ML-r²SCAN shifted to the HSE06 gap predicts that Cs3NiH7 (Fmm2) has a direct contribution to the absorption coefficient at 589 nm of 0 per μm.

ML-r²SCAN+rVV10 shifted to the HSE06 gap gives Hg$_4$Zn$_6$Tl$_5$Al$_3$Cl$_{22}$ (No. 62) a direct contribution to the absorption coefficient at 589 nm of 0 per μm.

ML-r²SCAN+rVV10 shifted to the HSE06 gap predicts that Cd2CrSbSe6 (C2/c) has a direct contribution to the absorption coefficient at 589 nm of 21 per μm.

ML-r²SCAN shifted to the HSE06 gap gives barium lanthanum tungsten oxide (Ba$_3$La$_2$WO$_9$) (No. 164) a direct contribution to the absorption coefficient at 589 nm of 0 per μm.

ML-r²SCAN shifted to the HSE06 gap gives V$_2$Cu$_3$PbO$_8$F$_2$ (No. 72) a direct contribution to the absorption coefficient at 589 nm of 0 per μm.

ML-r²SCAN shifted to the HSE06 gap gives Al2V4O13 (C2/m) a direct contribution to the absorption coefficient at 589 nm of 0 per μm.

ML-r²SCAN shifted to the HSE06 gap predicts that Cu$_2$VO$_7$As (No. 8) has a direct contribution to the absorption coefficient at 589 nm of 0 per μm.

ML-r²SCAN+rVV10 shifted to the HSE06 gap gives C8H6BrN (Pca21) a direct contribution to the absorption coefficient at 589 nm of 0 per μm.

ML-r²SCAN+U shifted to the HSE06 gap gives Al$_2$Ga$_2$Fe$_2$Ba$_3$S$_{12}$ (No. 4) a direct contribution to the absorption coefficient at 589 nm of 0 per μm.

ML-r²SCAN+U shifted to the HSE06 gap gives Mn3Ti3I2O16 (Cm) a direct contribution to the absorption coefficient at 589 nm of 1 per μm.

ML-r²SCAN+rVV10 shifted to the HSE06 gap predicts that potassium lead tin chloride (K$_8$Pb$_3$SnCl$_{16}$) (No. 12) has a direct contribution to the absorption coefficient at 589 nm of 0 per μm.

ML-r²SCAN shifted to the HSE06 gap gives silver zirconium fluoride (AgZrF$_5$) (No. 71) a direct contribution to the absorption coefficient at 589 nm of 0 per μm.

ML-r²SCAN shifted to the HSE06 gap predicts that LuGaAl$_2$O$_6$ (No. 148) has a direct contribution to the absorption coefficient at 589 nm of 0 per μm.

ML-r²SCAN shifted to the HSE06 gap predicts that lanthanum gadolinium zirconium oxide (LaGdZr$_2$O$_7$) (No. 74) has a direct contribution to the absorption coefficient at 589 nm of 0 per μm.

ML-r²SCAN+U shifted to the HSE06 gap gives BaCo$_2$Nb$_2$O$_8$ (No. 147) a direct contribution to the absorption coefficient at 589 nm of 0 per μm.

ML-r²SCAN+rVV10 shifted to the HSE06 gap predicts that K$_2$SHI (No. 11) has a direct contribution to the absorption coefficient at 589 nm of 0 per μm.